ML estimates (not first-principles results).

When AgBrRb4Se2 (space group P2/m) is calculated with ML-r²SCAN+rVV10, the mean electron mass is 0.4 electron masses.